According to ML-r²SCAN shifted to the HSE06 gap, YBiTe2S in P3m1 has a refractive index at long wavelengths of 3.47.

At the ML-r²SCAN shifted to the HSE06 gap level, RbScMo2O8 in P1 shows a refractive index at long wavelengths of 1.88.

At the ML-r²SCAN+rVV10 shifted to the HSE06 gap level, Al6F15Mo3O7 in P21 shows a refractive index at long wavelengths of 1.87.

According to ML-r²SCAN shifted to the HSE06 gap, Rb2NaYF6 in Fm-3m has a refractive index at long wavelengths of 1.432.

At the ML-r²SCAN shifted to the HSE06 gap+SOC level, Y2MgSe4 in Fd-3m shows a refractive index at long wavelengths of 2.38.

At the ML-r²SCAN shifted to the HSE06 gap+SOC level, caesium hexachloroniobate(V) in C2/c shows a refractive index at long wavelengths of 2.02.

At the ML-r²SCAN+rVV10 shifted to the HSE06 gap level, Cs3Cd(NbTe3)Br4 in Pnma shows a refractive index at long wavelengths of 2.26.

At the ML-r²SCAN+rVV10 shifted to the HSE06 gap level, Ba3O2Te in Cmcm shows a refractive index at long wavelengths of 2.16.

At the ML-r²SCAN+rVV10 shifted to the HSE06 gap level, Ca3GeO in Imma shows a refractive index at long wavelengths of 3.56.

According to ML-r²SCAN shifted to the HSE06 gap, ScGa3O6 in P21/m has a refractive index at long wavelengths of 1.95.

At the ML-r²SCAN+rVV10 shifted to the HSE06 gap level, C9H11N3O2S in P-1 shows a refractive index at long wavelengths of 1.77.

At the ML-r²SCAN shifted to the HSE06 gap level, Tl2PdF5 in P4/mmm shows a refractive index at long wavelengths of 1.97.